Wherever a method is named below, the value is a machine-learned estimate of what it would give, not a calculation or measurement. Some random noise has been added.

The estimated HSE06 number for the overall cluster binding energy (all species neutral, positive when more stable than the fully separated parts) of a single Si3GaV defect in germanium is 1.0 eV.
Estimated HSE06 defect-pair binding energy (all species neutral, positive for attraction) for one Li atom in place of a host Ge atom as a nearest neighbour of a single C interstitial in SiGe, ordered as zinc blende (the real alloy is random): 3.61 eV.
The estimated HSE06 value of the total binding energy (neutral cluster relative to all its separate neutral parts, positive if bound) for a vacancy whose nearest neighbours include three C and one N in germanium is 2.50 eV.
We consider the vacancy-dopant cluster TeBiV in Si (Fd-3m), for which the estimated HSE06 total binding energy (neutral cluster relative to all its separate neutral parts, positive if bound) is 5.0 eV.
Within estimated HSE06, the neutral-state binding energy for an interstitial O atom immediately neighbouring an extra Ni atom between lattice sites in germanium comes to about 0.4 eV.
Our estimated HSE06 estimate of the pair dissociation energy (energy needed to split the neutral pair into isolated neutral defects) for Cr occupying one Ge site and Sc at a site normally held by Si on neighbouring sites in SiGe (F-43m) is 1.8 eV.
Evaluating the interstitial-to-cluster binding energy for one Ru atom in an interstitial position trapped by a dopant-vacancy complex of composition In3V in germanium (remark: all defects neutral) with estimated HSE06 gives about 1.7 eV.
The estimated HSE06 number for the binding energy (neutral pair relative to its separate neutral parts, positive if bound) of a complex of an interstitial Cr atom and substitutional Fe on the Ge site at nearest-neighbour separation in Ge is about 2.5 eV.
This section concerns the Sb3TeV complex in Si (Fd-3m), whose total binding energy (fully separated minus clustered, neutral charge states throughout) in estimated HSE06 is 7.5 eV.
For reference, the estimated HSE06 pair binding energy (neutral charge states, negative if unbound) for Al at an interstitial site immediately neighbouring a single Al interstitial in SiGe, ordered as zinc blende (the real alloy is random) is about 1.2 eV.
Estimated HSE06 puts the neutral-pair binding energy for Si (Fd-3m) containing a substitutional Ga atom and a substitutional Na atom as nearest neighbours at 1.4 eV.
This section concerns germanium containing one Ta atom in an interstitial position attached to a vacancy with two Se on neighbouring lattice sites (remark: all defects neutral), whose interstitial trapping energy in estimated HSE06 is about 2.1 eV.
Within estimated HSE06, the neutral-pair binding energy for the Mn_Ge substitutional defect in the first coordination shell of Cr at an interstitial site in germanium comes to 2.8 eV.
System: a single Te2BeV defect in Ge (Fd-3m) (remark: all defects neutral); functional: estimated HSE06; total cluster binding energy: 5.6 eV.
Estimated neutral-pair binding energy (positive when the pair is more stable than its separate neutral parts) for a complex of F at a site normally held by Ge and As at a site normally held by Ge at nearest-neighbour separation in SiGe, ordered as zinc blende (the real alloy is random) (estimated HSE06): about 0.73 eV.
Question: For Ni at an interstitial site trapped by a vacant site bordered by three N in substitutional positions in Ge (Fd-3m), what is the interstitial trapping energy (energy before capture minus energy after, neutral charge states throughout) in estimated HSE06? Answer: 1.3 eV.
This section concerns Ru occupying one Ge site next to the Li interstitial in SiGe, ordered as zinc blende (the real alloy is random), whose neutral-state binding energy in estimated HSE06 is about 1.5 eV.
Based on estimated HSE06, the pair stabilization energy (energy saved by combining two neutral defects into a neutral complex) for a defect pair in Si (Fd-3m) with an interstitial Au atom next to the Cu_i defect is estimated at 0.4 eV.
